Throughout this document, values are a machine-learned model's estimates of what the named functional would produce, not calculations or measurements. Some random noise has been added.

The surrogate HSE06 result for the E_bind for neutral pair from neutral constituents (isolated defects minus complex) of the (Cl_Te + Na_Cd) complex in zinc blende cadmium telluride (F-43m, no. 216) is 2.30 eV.
Our surrogate HSE06 estimate of the complex binding energy (neutral defects, energy released on pairing) for interstitial Cl next to interstitial F in rhombohedral LaAlO3 (R-3c) is about 1.1 eV.
The surrogate HSE06 number for the complex binding energy (positive = bound) for neutral pair from neutral constituents of H on S's site next to interstitial Nb in 2H-MoS2 (P63/mmc) is 1.86 eV.
We report the surrogate HSE06 binding energy Eb (neutral pair from neutral constituents, energy released on pairing) for the arsenic–molybdenum complex (As_O–Mo_Hf) in orthorhombic HfO2 (Pca21, orthorhombic) as 2.6 eV.
Our surrogate HSE06 estimate of the pairing energy (neutral defects, energy released on pairing) for an Au atom occupying a Hf lattice site neighboring a Sc atom occupying a Hf lattice site in HZO (Pc, no. 7, alloy in an ordered configuration) is 0.50 eV.
With exchange and correlation described by surrogate HSE06, the association energy (energy released on pairing, with all species neutral) for a single Li adatom adjacent to one Na atom adsorbed on the sheet in monolayer WS2 is about 1.3 eV.
